# ML estimates for possibly hypothetical materials (not first-principles results)

Within ML-r²SCAN, a neutral Si vacancy in Pd2SiSn in Fm-3m (Si-rich) is found to have a formation energy before relaxation of 0.42 eV.
Within ML-r²SCAN, a neutral Ga vacancy in Ga3PdSe4 in I-42m (Ga-rich) is found to have a formation energy before relaxation of 1.3 eV.
A neutral nitrogen-site vacancy in Zr5N6 in C2/m (N-rich) was studied in ML-r²SCAN, where its formation energy before relaxation equals 4.3 eV.
Within ML-r²SCAN, a neutral cobalt-site vacancy in Sc6Co2In in Immm (Co-rich) is found to have a formation energy before relaxation of 1.1 eV.
A neutral Ge vacancy in Mn3Ge in Pmmn (Ge-rich) was studied in ML-r²SCAN, where its formation energy before relaxation equals 2.4 eV.
A neutral phosphorus-site vacancy in ordered GaAs0.875P0.125 in F-43m (P-rich) was studied in ML-r²SCAN, where its formation energy before relaxation equals 4.2 eV.
Within ML-r2SCAN+rVV10, a neutral selenium-site vacancy in In7BSe20 in Cm (Se-rich) is found to have a formation energy before relaxation of 1.3 eV.
Within ML-r²SCAN, a neutral vanadium-site vacancy in VPt7 in I4/mmm (V-rich) is found to have a formation energy before relaxation of 2.5 eV.
A neutral iridium-site vacancy in Ir20Te7 in R-3 (Ir-rich) was studied in ML-r²SCAN, where its formation energy before relaxation equals 0.7 eV.
A neutral arsenic-site vacancy in Y2AsO2 in I4/mmm (As-rich) was studied in ML-r²SCAN, where its formation energy before relaxation equals 1.4 eV.
A neutral carbon-site vacancy in Hf3VGeC7 in P-1 (C-rich) was studied in ML-r²SCAN, where its formation energy before relaxation equals 0.8 eV.
Within ML-r²SCAN, a neutral boron-site vacancy in Li2Sn3B6Ru2 in P4/nmm (B-rich) is found to have a formation energy before relaxation of 1.5 eV.
A neutral sulfur-site vacancy in copper indium disulfide (CuInS2) in I-42d (S-rich) was studied in ML-r²SCAN, where its formation energy before relaxation equals 3.4 eV.
Within ML-r²SCAN, a neutral oxygen-site vacancy in strontium niobium gallium silicate (Sr3Ga3NbSi2O14) in P321 (O-rich) is found to have a formation energy before relaxation of 6 eV.
Within ML-r²SCAN, a neutral hydrogen-site vacancy in Ti3AuH3 in Pm-3n (H-rich) is found to have a formation energy before relaxation of 1.5 eV.
Within ML-r2SCAN+rVV10, a neutral oxygen-site vacancy in ZnMoHfO6 in P21212 (O-rich) is found to have a formation energy before relaxation of 6 eV.
Within ML-r²SCAN, a neutral palladium-site vacancy in MnPd3 in P63/mmc (Pd-rich) is found to have a formation energy before relaxation of 1.4 eV.
A neutral indium-site vacancy in AuZn2InSe4 in I-42m (In-rich) was studied in ML-r²SCAN, where its formation energy before relaxation equals 4.0 eV.
A neutral oxygen-site vacancy in Na2Ni(NO3)4 in P-1 (O-rich) was studied in ML-r²SCAN, where its formation energy before relaxation equals 1.7 eV.
A neutral tin-site vacancy in Ra3SnO in Pm-3m (Sn-rich) was studied in ML-r2SCAN+rVV10, where its formation energy before relaxation equals 3.5 eV.
Within ML-r²SCAN, a neutral scandium-site vacancy in ScCr6Pt6 in Amm2 (Sc-rich) is found to have a formation energy before relaxation of 4.1 eV.
A neutral gold-site vacancy in Cu15AuAl4 in P4/mmm (Au-rich) was studied in ML-r²SCAN, where its formation energy before relaxation equals 1.4 eV.
Within ML-r²SCAN, a neutral Ga vacancy in Y2Ga3 in Fdd2 (Ga-rich) is found to have a formation energy before relaxation of 1.7 eV.
Within ML-r²SCAN, a neutral phosphorus-site vacancy in MgP2 in C2/c (P-rich) is found to have a formation energy before relaxation of 2.5 eV.
A neutral B vacancy in WNiB2 in P63/mmc (B-rich) was studied in ML-r²SCAN, where its formation energy before relaxation equals 0.8 eV.
Within ML-r2SCAN+rVV10, a neutral tin-site vacancy in Ca3SnSe4 in P4/mmm (Sn-rich) is found to have a formation energy before relaxation of 1.0 eV.
A neutral yttrium-site vacancy in YNiAl2 in Cmcm (Y-rich) was studied in ML-r²SCAN, where its formation energy before relaxation equals 3.9 eV.
A neutral Zn vacancy in Zn3In2 in P63/mmc (Zn-rich) was studied in ML-r²SCAN, where its formation energy before relaxation equals 0.47 eV.
Within ML-r²SCAN, a neutral magnesium-site vacancy in rock salt MgC (Mg-rich) is found to have a formation energy before relaxation of 2.5 eV.
A neutral monovacancy in hafnium metal (Hf) in P42/mnm (Hf-rich) was studied in ML-r²SCAN, where its formation energy before relaxation equals 2.7 eV.
Within ML-r²SCAN, a neutral oxygen-site vacancy in tungsten(V) oxide (W2O5) in P21 (O-rich) is found to have a formation energy before relaxation of 6 eV.
A neutral germanium-site vacancy in Tb2Zn6Ge3 in P-62m (Ge-rich) was studied in ML-r²SCAN, where its formation energy before relaxation equals 2.3 eV.